Machine-learning estimates, not calculations

ML-r²SCAN+rVV10 predicts that the Be (0001)/C (110) (diamond structure) interface (remark: this method failed its lab check) has a work of separation of 3.9 J/m².
ML-r²SCAN+rVV10 gives Immm Na2PtO2(001) on Amm2 BaTiO3(010) a work of separation of 0.7 J/m².
ML-r²SCAN+rVV10 gives hexagonal Tc (0001) on a cubic CdS (110) substrate (remark: this method failed a lab check: work of separation) a work of separation of 2 J/m².
ML-r²SCAN+rVV10 predicts that orthorhombic W₂C (111) on a hexagonal Mg (10-11) substrate has a work of separation of 3 J/m².